| Compound | Space group | System | Theory | Ionisation energy [eV] |
|---|---|---|---|---|
| GaGeSe | P-3m1 | (01-11) surface | ML-r2SCAN | 5.18 |
| BiSb3Se6 | P21/m | (001) surface plane | ML-r2SCAN | 5.50 |